Crystal & Space group & System & Functional & Remark & Result \\
\hline
CrTlF$_{6}$ & #148 & - & ML-r2SCAN+U & - & ΔH$_{f}$ -2.53 eV/atom \\
Be$_{2}$Zn$_{2}$SeS$_{3}$ & #31 & - & ML-HSE06+D3 & without LO-TO splitting & top zone-centre optical mode 592 cm⁻¹ \\
GaAs(001)–Pd$_{3}$Sn interface & - & - & ML-DFT-r2SCAN & - & interfacial energy γ 0.64 J m-2 \\
1L α-In$_{2}$Se$_{3}$ (tetrahedral In down) in contact with Pd(111) & - & - & ML-r2SCAN+rVV10 with HSE06 band edges & this method failed a lab check & Schottky barrier to the conduction band 0.61 eV \\
3C-SiC(110)–Pt$_{5}$Ga$_{3}$ interface & - & - & ML-DFT-r2SCAN & - & interfacial energy γ 1.05 J m-2 \\
Mn$_{8}$Te$_{2}$Se$_{3}$S$_{3}$ & #84 & - & ML-r2SCAN+rVV10 & - & estimated energy gap 1.31 eV \\
rhombohedral Ni$_{3}$Se$_{2}$(10$\bar{1}$1) deposited on orthorhombic GeSe(100) & - & - & ML-r2SCAN+rVV10 with HSE06 band edges & this method failed a lab check & Schottky barrier to the conduction band 0.78 eV \\
Ru$_{4}$Zn$_{5}$Ge$_{10}$(201) slab & #127 & - & ML-BEEF-vdW, on RPBE's structures & - & E$_{ads}$ of CO (BEEF-vdW) -1.52 eV \\
V$_{2}$BiTe$_{3}$I & #8 & - & ML-r2SCAN+rVV10 & - & bulk modulus B 33.0 GPa \\
scheelite-type calcium selenate & - & Li replacing Ca (Li$_{Ca}$) & ML-r2SCAN with HSE06 band edges & further charges may be stable & transition level ε(0/−) measured from the VBM 1.45 eV \\
α-chromia(10$\bar{1}$1) slab & - & from the bulk band edges & ML-DFT-HSE06 & - & ionisation energy 7.11 eV \\
V2C on 3C-SiC(110) & - & - & ML-r2SCAN with HSE06 band edges & this method failed a lab check & Schottky barrier to the conduction band 0.47 eV \\